ML estimates (not calculations).

| Formula | System | Functional | Remark | Result |
|---|---|---|---|---|
| Pd(111)–polar orthorhombic hafnia-structured HfO2(110) interface | - | ML-r²SCAN+rVV10 | this method failed a lab check | work of separation 1.68 J/m² |
| ZnTe | V_Zn, under the most favorable growth conditions for the defect | ML-r²SCAN+rVV10 with HSE06 band edges | further charges may be stable | formation energy with Fermi level in mid gap 0.21 eV |
| RhSn2/SiGe(100) interface | - | ML-r²SCAN with HSE06 band edges | this method failed a lab check | electron barrier 0.79 eV |
| non-crystalline Ge0.55Sb0.27Te0.13Se0.05 | - | ML-r²SCAN+rVV10 | a learned potential made the glass | formation energy 0.12 eV/atom |